crystal & space group & method & remark & result \\
\hline
Al4Si2SeS & I-4m2 & ML-r2SCAN+rVV10 & - & mean lattice thermal conductivity with one isotope of each element at 300 K by the Boltzmann equation in r2SCAN 23.7 W/(m K) \\
monoclinic Sr$_4$Ti$_3$Co$_2$ & P2/m & ML-r2SCAN & - & shear modulus 13.5 GPa \\
monolayer SnS$_2$ on a HfN(100) electrode & - & ML-r2SCAN+rVV10 with HSE06 band edges & this method failed a lab check & electron barrier 0.20 eV \\
Tl3LaS3 & P4mm & ML-r2SCAN+rVV10 & - & formation energy -1.16 eV per atom \\